A fitted model's guesses (not calculations)

a rhombohedral Sb(011̄5)/bixbyite-type Pr₂O₃(100) stack was studied in ML-r2SCAN+rVV10 with HSE06 band edges (remark: this method failed a lab check; 4f levels left out), where its n-type barrier height equals 1.95 eV.

Within ML-r2SCAN+rVV10, the (110) surface of Ca5Ge2As6 (Pbam) (from the bulk band edges) is found to have an ionization potential of 2.46 eV.

triclinic C₂₂H₂₈CuZr₂O₁₀ (P1̄, No. 2) was studied in ML-hybrid DFT (HSE06), where its predicted band gap equals 3.65 eV.

Within ML-DFT (r2SCAN), the (1̄11) surface of triclinic La₂GeO₄(CO₃) (P1̄, No. 2) is found to have a γ_surf of 0.72 J/m².

CuZnAuI4 (I-4) was studied in ML-DFT (r2SCAN), where its clamped-ion permittivity ε∞ computed with the r2SCAN functional equals 5.56.

Within ML-DFT (r2SCAN), a dilute Ge impurity in hexagonal scandium (P6₃/mmc, No. 194) is found to have a solution energy E_sol (elemental solute reference) of -1.61 eV.

Within ML-r2SCAN+rVV10, tetragonal InPS₄(100) on top of body-centered cubic W(100), coincidence cell 3 (remark: this method failed a lab check) is found to have an ideal work of separation (W_sep) of 3.32 J/m².

orthorhombic molybdenum difluoride dioxide (Cmcm, No. 63) (temp. 300 K) was studied in ML-r2SCAN+rVV10, where its phonon thermal conductivity of the isotopically pure crystal equals 4.9 W/(m K).

Within ML-r2SCAN+rVV10 with HSE06 band edges, a hexagonal VB₂(101̄1)/cubic SiC₂N₄(111) stack (remark: this method failed a lab check) is found to have an n-type barrier height of 2.88 eV.

A Nb atom occupying a Ge lattice site (Nb(Ge)) in orthorhombic BeGeAsP (I2₁2₁2₁, No. 24) was studied in ML-hybrid DFT (HSE06) (remark: further charges may be stable), where its (1+/0) thermodynamic transition level above the valence band edge equals 0.29 eV.

Within ML-r2SCAN+rVV10 with HSE06 band edges, the single-layer PtTe₂/Zr(0001) interface (remark: this method failed a lab check) is found to have an n-type barrier height of 1.00 eV.

Within ML-r2SCAN with HSE06's shift, amorphous Si67W25Zr5Pd3 oxide (remark: a learned potential made the glass; this method failed a lab check) is found to have a predicted optical gap E_opt from Tauc extrapolation of 4.49 eV.

orthorhombic LaIn₄ (Imma, No. 74) was studied in ML-DFT (r2SCAN), where its plasma energy ħω_p (r2SCAN) equals 4.15 eV.

I4/mmm SrO2(001) on Cmce Ba2PdF6(111) was studied in ML-r2SCAN+rVV10 with HSE06 band edges, where its valence band discontinuity ΔEv (positive if higher in SrO₂) equals 0.80 eV.

Within an ML model of a calculation of effective masses (r2SCAN on HSE06's structure, without spin-orbit coupling), rhombohedral Li₂Mg₂Hf₃N₆ (R3m, No. 160) is found to have an average hole effective mass of 0.89 m_e.

A Li atom occupying a Cd lattice site (Li(Cd)) in tetragonal ordered Hg₀.₂₅Cd₀.₇₅Te (P4̄m2, No. 115) (in the growth limit that most favours this defect) was studied in ML-r2SCAN+rVV10 with HSE06 band edges (remark: further charges may be stable), where its defect formation energy with EF halfway between the VBM and CBM equals 0.24 eV.